ML-r²SCAN gives BeTi2MgC4 in P3m1, trigonal an estimated Eg of 0.00 eV. ML-r²SCAN+rVV10 predicts that Tl(NO3)3·3H2O in R-3, rhombohedral has an average electron effective mass of 1.41 m0. ML-r²SCAN predicts that IrOsNb2 in P-6m2, hexagonal has an elastic shear modulus of 95 GPa. ML-HSE06 + SOC predicts that the ZnSe/In0.875Ga0.125As0.125P0.875 heterojunction on Zn0.4375Mg0.5625S(110) (remark: this method failed a lab check) has a conduction-band offset (In0.875Ga0.125As0.125P0.875 minus ZnSe) of -0.41 eV. ML-r²SCAN with HSE06's shift predicts that amorphous As67Ge22B11 oxynitride with 54% N (remark: a learned potential made the glass; this method failed a lab check) has an estimated optical band gap (Tauc) of 3.22 eV. ML-r²SCAN+rVV10 gives NaRb2AgI4 in P2/m an average electron effective mass of 0.33 m0. ML-HSE06 predicts that Sc6SbO12 in R-3 has an estimated Eg of 0.00 eV. ML-r²SCAN+U and HSE06 predicts that MoTl3F6 in P21/c, monoclinic has an ε∞ of 3.18.